- Li31MnO8SBr15 (Cm): ML-HSE06 estimated E_gap 4.2 eV